Machine-learning estimates, not calculations

Q: What does ML-r2SCAN give for Ti migration by the interstitial mechanism in ZnO in P63mc (wurtzite, charge +1)?
A: The diffusion barrier is 0.98 eV.

Task: estimate the estimated HSE06 result for N(i) in charge state +1 in Al2O3 in C2/m (θ-phase).
Answer: migration barrier 1.98 eV

Q: What does estimated r2SCAN give for Si interstitial, q = +4 in LiTaO3 in R3c (rhombohedral)?
A: The activation energy for migration is 2.51 eV.

Q: What does surrogate HSE06 give for Re on the Mg site paired with a Mg vacancy in charge state -1 in rock-salt MgO?
A: The activation energy for migration is 3.03 eV.

Q: What does ML-estimated r2SCAN give for Ag on N moving with a neighbouring V_N in rock-salt TiN?
A: The activation energy for migration is 3.57 eV.

Task: estimate the estimated r2SCAN result for cobalt migration by the interstitial mechanism in GaP in F-43m (zinc-blende, charge +2).
Answer: migration barrier 0.77 eV

Q: What does estimated r2SCAN give for Nb migration by the interstitial mechanism in Cu2O in Pn-3m (cuprite, charge +3)?
A: The migration energy is 0.76 eV.

Q: What does estimated r2SCAN give for Ta migration by the vacancy mechanism in GaSb in F-43m (zinc-blende, on Ga's site, paired with a vacancy of Ga, charge -2)?
A: The migration barrier is 1.93 eV.

Q: What does ML-estimated r2SCAN give for interstitially diffusing Br carrying total charge +1 in SnO (tetragonal)?
A: The activation energy for migration is 0.79 eV.

Task: estimate the ML-r2SCAN result for Ca interstitial with charge +2 in YF3 (orthorhombic).
Answer: energy barrier for diffusion (excluding formation) 1.6 eV

Task: estimate the ML-predicted r2SCAN result for Co atom at an interstitial site in charge state +1 in quartz-type GeO2.
Answer: kinetic barrier to long-range diffusion 0.3 eV

Task: estimate the ML-predicted r2SCAN result for Si-site Zr with an adjacent Si vacancy in TiSi2 (C54).
Answer: hopping barrier for long-range diffusion 1.51 eV

Q: What does surrogate r2SCAN give for mobile interstitial N in the -3 charge state in HfO2 in Pca21 (polar orthorhombic)?
A: The hopping barrier for long-range diffusion is 1.33 eV.

Q: What does ML-predicted r2SCAN give for As_Te + V_Te complex with charge -1 in ZnTe (zinc-blende)?
A: The migration barrier is 2.04 eV.

Q: What does ML-predicted r2SCAN give for the Mg interstitial with charge 0 in SiGe, ordered as zinc blende (the real alloy is random)?
A: The activation energy for migration is 1.29 eV.

Task: estimate the ML-HSE06 result for Sn interstitial [+4] in tetragonal ZrO2.
Answer: activation energy for migration 2.57 eV

Task: estimate the estimated r2SCAN result for mobile interstitial Co carrying total charge 0 in GaAs in F-43m (zinc-blende).
Answer: migration enthalpy 0.34 eV

Q: What does surrogate r2SCAN give for the Ba_Ca-V_Ca pair [-2] in CaF2 in Fm-3m (fluorite-type)?
A: The hopping barrier for long-range diffusion is 2.7 eV.

Task: estimate the estimated r2SCAN result for the +2 state of interstitially diffusing Ge in Y3Al5O12 in Ia-3d (garnet).
Answer: migration barrier 0.99 eV

Task: estimate the estimated r2SCAN result for C substituting P and migrating via a P vacancy [-2] in InP (zinc-blende).
Answer: kinetic barrier to long-range diffusion 2.17 eV

Task: estimate the ML-predicted r2SCAN result for sodium hopping via vacancies in Ga2O3 in C2/m (β-phase, on Ga's site, paired with a vacancy of Ga, charge -5).
Answer: long-range migration barrier 2 eV

Task: estimate the estimated HSE06 result for C atom at an interstitial site with charge +2 in Si2N2O in Cmc21 (orthorhombic).
Answer: energy barrier for diffusion (excluding formation) 1.39 eV

Q: What does ML-r2SCAN give for Cu atom at an interstitial site [+2] in bulk 2H-MoS2?
A: The migration barrier is 0.59 eV.

Task: estimate the ML-estimated HSE06 result for Fe migration by the vacancy mechanism in TiO2 in I41/amd (anatase, on Ti's site, paired with a vacancy of Ti, charge 0).
Answer: migration enthalpy 2.52 eV